| Formula | Method | Remark | Static relative permittivity ε_r |
|---|---|---|---|
| a-Si0.7B0.14Zr0.1Al0.06O1.9 | ML-r²SCAN | a learned potential made the glass | 4.64 |
| a-Zr0.55Si0.45Ox | ML-r²SCAN | a learned potential made the glass | 11.9 |
| a-Sr0.31Te0.27As0.22Sb0.2 | ML-r²SCAN | a learned potential made the glass | 22.7 |
| a-Hf0.57Sr0.25Al0.18O1.66 | ML-r²SCAN | a learned potential made the glass | 15.0 |
| amorphous Al78Mo22 oxide | ML-r²SCAN | a learned potential made the glass | 10.3 |
| amorphous aluminum tungsten oxynitride (Al0.81W0.19O1.298N0.325) | ML-r²SCAN | a learned potential made the glass | 10.1 |
| a-In0.41Te0.39Ga0.2 | ML-r²SCAN | a learned potential made the glass | 27.4 |
| a-Te0.9Ta0.1O2.05 | ML-r²SCAN | a learned potential made the glass | 24.5 |